Surrogate-model predictions

compound	symmetry	case	theory	remark	result
alpha-aluminium oxide	-	tin-titanium pair (Sn_{Al}–Ti_{Al})	surrogate HSE06	-	complex binding energy for (Sn_{Al}–Ti_{Al})^{+} formed from Sn_{Al}^{+} + Ti_{Al}^{0} (energy released on pairing) 0.09 eV
quartz (silicon dioxide)	P3_221	bromine-rhenium pair (Br_{O}–Re_{Si})	ML-HSE06	-	complex binding energy for neutral pair from neutral constituents (energy released on pairing) 2.2 eV
3C-carborundum	F-43m	chlorine-strontium pair (Cl_{C}–Sr_{Si})	ML-predicted HSE06	-	complex binding energy for (Cl_{C}–Sr_{Si})^{2+} formed from Cl_{C}^{3+} + Sr_{Si}^{-} (energy released on pairing) 2.79 eV
monoclinic hafnium dioxide	-	lithium-niobium pair (Li_{Hf}–Nb_{Hf})	ML-predicted HSE06	-	complex binding energy for (Li_{Hf}–Nb_{Hf})^{4-} formed from Li_{Hf}^{3-} + Nb_{Hf}^{-} (energy released on pairing) -0.55 eV
bixbyite indium sesquioxide	-	carbon-tin pair (C_{In}–Sn_{In})	ML-estimated HSE06	-	complex binding energy for (C_{In}–Sn_{In})^{+} formed from C_{In}^{+} + Sn_{In}^{+} + e⁻ (energy released on pairing) 0.16 eV
gallium(III) nitride	-	arsenic-copper pair (As_{N}–Cu_{i})	estimated HSE06	shallow levels aren't counted	(2+/+) charge transition level above the VBM 0.7 eV